Machine-learning estimates, not calculations

[ML-HSE06] ZrSiO4 (space group I41/amd), complex of Mg at a Si site and Sr on the Si site (remark: shallow levels aren't counted): 0/-2 level, VBM-referenced = 1.96 eV
[ML-predicted HSE06] silicon, Br-on-Si substitution as a nearest neighbour of the Au_Si substitutional defect (remark: shallow levels aren't counted): transition level above valence band (0/-1) = 1.02 eV
[ML-predicted HSE06] anatase (TiO2), Ge_Ti-N_O complex (remark: shallow levels aren't counted): transition level above valence band (+5/-1) = 2.18 eV
[ML-HSE06] zinc-blende InP (space group F-43m), substitutional W on the In sublattice beside a Si_In substitution (remark: shallow levels aren't counted): ε(+3/+2) above the valence band maximum = 0.44 eV
[ML-estimated HSE06] diamond (C), C interstitial paired with an O_i interstitial (remark: shallow levels aren't counted): transition level for +1/0 relative to the VBM = 1.23 eV
[estimated HSE06] bixbyite Y2O3, substitutional La on the Y site and the K interstitial on neighbouring sites (remark: shallow levels aren't counted): +1/0 ionization level above the VBM = 5.28 eV
[estimated HSE06] zinc-blende ZnTe, complex of substitutional Si on the Te sublattice and the Zn vacancy (remark: shallow levels aren't counted): location of ε(-1/-2) above the valence band edge = 0.76 eV
[ML-HSE06] baddeleyite-type HfO2, single O vacancy paired with the P-on-Hf substitution at nearest-neighbour distance (remark: shallow levels aren't counted): transition level above valence band (-1/-2) = 4.79 eV
[ML-HSE06] 4H-SiC, nearest-neighbour pair of the Li_i defect and a single W atom replacing Si (remark: shallow levels aren't counted): ε(+3/+2) above the valence band maximum = 0.65 eV
[surrogate DFT-HSE06] bixbyite In2O3, vanadium interstitial defect complexed with gallium replacing indium (remark: shallow levels aren't counted): double donor level (2+/+) above Ev = 2.36 eV
[ML-estimated HSE06] alpha-Al2O3 (space group R-3c), nearest-neighbor pair of rhenium on the aluminum site and lanthanum substituting for aluminum (remark: shallow levels aren't counted): -2/-3 level relative to the VBM = 8.11 eV
[ML-HSE06] rock-salt MgO, Te-on-O substitution and substitutional Zr on the Mg site on neighbouring sites (remark: shallow levels aren't counted): ε(+2/+1) above the valence band maximum = 4.71 eV
[surrogate HSE06] zinc-blende GaP, complex of a Be atom occupying a Ga site and a Si atom occupying a P site (remark: shallow levels aren't counted): thermodynamic charge transition level (+1/0) from the valence band = 0 eV
[surrogate HSE06] β-Si3N4 (space group P63/m), interstitial Na with the Zn_Si substitutional defect as its nearest neighbour (remark: shallow levels aren't counted): transition level above valence band (+1/0) = 0.1 eV
[ML-predicted HSE06] zinc-blende SiGe, Zn replacing a Ge atom paired with a vacancy on the Ge site, an ordered alloy (remark: shallow levels aren't counted): (-1/-2) level measured from the valence band maximum = 0.34 eV
[estimated HSE06] HfZrO4 (space group Pc), empty Zr lattice site next to the Cd-on-Zr substitution, an ordered alloy (remark: shallow levels aren't counted): energy of the -3/-4 transition above the valence band top = 2.13 eV
[estimated HSE06] bulk 2H-WSe2, single P atom replacing Se immediately neighbouring one Li atom in place of a host W atom (remark: shallow levels aren't counted): 0/-1 thermodynamic level (from VBM) = 0.58 eV
[surrogate HSE06] 2H-MoS2, K on the Mo site next to P at a S site (remark: shallow levels aren't counted): transition level above valence band (+1/0) = 0.18 eV
[estimated HSE06] sinoite (Si2N2O), La on the Si site beside Cd at a Si site (remark: shallow levels aren't counted): E(-2/-3) − E_VBM = 3.33 eV
[ML-HSE06] zinc-blende ZnSe (space group F-43m), Y on Zn's site next to a vacancy of Zn (remark: shallow levels aren't counted): position of the +1/0 level above the VBM = 0.35 eV
[ML-HSE06] beta-Ga2O3 (space group C2/m), S_O substitution paired with a Ni interstitial (remark: shallow levels aren't counted): transition level above valence band (+1/0) = 3.24 eV
[ML-predicted HSE06] zinc-blende ZnS, nearest-neighbor pair of a Cr interstitial and substitutional Ga on the Zn sublattice (remark: shallow levels aren't counted): +2/+1 ionization level above the VBM = 1.6 eV
[estimated HSE06] α-quartz SiO2, one Zn atom in place of a host Si atom and B substituting for Si on neighbouring sites (remark: shallow levels aren't counted): transition level above valence band (-2/-3) = 4.67 eV
[ML-predicted HSE06] Cu2O (space group Pn-3m), nearest-neighbour pair of the V_O defect and the Mn-on-Cu substitution (remark: shallow levels aren't counted): transition level above valence band (+2/+1) = 0.29 eV
[ML-HSE06] h-BN (space group P63/mmc), Al on B's site next to Ca on B's site (remark: shallow levels aren't counted): +1/0 level, VBM-referenced = 1.52 eV
[ML-estimated HSE06] monoclinic ZrO2, Al on Zr's site next to interstitial Be (remark: shallow levels aren't counted): +1/-1 charge-state transition energy above the VBM = 4.57 eV
[surrogate HSE06] In0.5Ga0.5As, with In and Ga in alternate (001) planes (the real alloy is mostly random), vacancy of As next to a vacancy of Ga (remark: shallow levels aren't counted): position of the 0/-2 level above the VBM = 0.42 eV
[ML-estimated HSE06] wurtzite AlN, La on Al's site next to a vacancy of N (remark: shallow levels aren't counted): energy of the +3/+2 transition above the valence band top = 1.16 eV
[surrogate HSE06] diamond-cubic Ge, Pt at a site normally held by Ge with P substituting for Ge as its nearest neighbour (remark: shallow levels aren't counted): location of ε(+1/0) above the valence band edge = 0.25 eV
[estimated HSE06] litharge-type SnO, Mg_Sn-Cr_i pair (remark: shallow levels aren't counted): +1/0 level relative to the VBM = 0.41 eV
[ML-estimated HSE06] zinc-blende GaSb, complex of an Y_Ga substitution and a hydrogen interstitial (remark: shallow levels aren't counted): +1/-1 thermodynamic level (from VBM) = 0.48 eV
[estimated HSE06] wurtzite ZnO (space group P63mc), complex of Se on the O sublattice and Se at a site normally held by O at nearest-neighbour separation (remark: shallow levels aren't counted): thermodynamic charge transition level (+2/+1) from the valence band = 0.7 eV